Crystal	Symmetry	Method	Remark	Highest Γ-point phonon frequency [cm-1]
FrTbCdTe3	Cmcm	ML-r²SCAN+rVV10	without LO-TO splitting	165
SrAlSnH	P3m1	ML-r2SCAN	without LO-TO splitting	1338
TlNiF3	P6_3/mmc	ML-r²SCAN+U	without LO-TO splitting	480
TiAuP	P-62m	ML-r2SCAN	without LO-TO splitting	361
sodium ditelluride	Pbam	ML-HSEsol	without LO-TO splitting	193
lanthanum diarsenide	Cmcm	ML-r²SCAN+rVV10	without LO-TO splitting	213
Fe4Ni2Pt	P2/m	ML-r2SCAN	without LO-TO splitting	295
Ca3AlP3	Pnma	ML-r²SCANh	without LO-TO splitting	415
B3AsO6	Pa-3	ML-r2SCAN	without LO-TO splitting	1570
Na3GdHg3Te2I8	P-1	ML-r²SCAN+rVV10	without LO-TO splitting	188
MgGaBiSbRhS7	C2/m	ML-r2SCAN	without LO-TO splitting	382
TiZnCd3Si3O12	P-3	ML-r2SCAN	without LO-TO splitting	1017
Ge3SeS5	P31m	ML-r²SCAN+rVV10	without LO-TO splitting	396
cuspidine-type Nd4Ga2O9	-	ML-r²SCANh	without LO-TO splitting	781
ScCoO3	C2	ML-r²SCAN+U	without LO-TO splitting	664
GaYN2	P-4m2	ML-r2SCAN	without LO-TO splitting	619
AlOsSb	F-43m	ML-r2SCAN	without LO-TO splitting	282
PbNi(SO4)(OH)2	P2_1/m	ML-r²SCAN+rVV10	without LO-TO splitting	3607
Ca3Pd4Ge4	Immm	ML-r2SCAN	without LO-TO splitting	248
Zn3Cu6Sn5Te12S4	C2	ML-r2SCAN	without LO-TO splitting	293
Sr2LaTaO6	P2_1/c	ML-r2SCAN	without LO-TO splitting	768
SrSb3	Ibam	ML-r²SCAN+rVV10	without LO-TO splitting	165
Ca2TiSiO6	P2_1/c	ML-r²SCAN+U	without LO-TO splitting	849
YScO2(O2)	P2/c	ML-r2SCAN	without LO-TO splitting	861
BaCoF6	C2/m	ML-r²SCAN+U	without LO-TO splitting	630
NbSeI3	P2/c	ML-r²SCAN+rVV10	without LO-TO splitting	283
Na2Fe(CO3)(PO4)	P2_1	ML-r²SCAN+U	without LO-TO splitting	1560
Cs3Li2SnP3	Cmce	ML-r²SCAN+rVV10	without LO-TO splitting	386
SrLi2B22H22	P31c	ML-r2SCAN	without LO-TO splitting	2702
YNb3O6	Cm	ML-r²SCANh	without LO-TO splitting	707
SnPF5	Cc	ML-r2SCAN	without LO-TO splitting	807
HfIn2Ga2S2	Fd-3m	ML-r2SCAN	without LO-TO splitting	332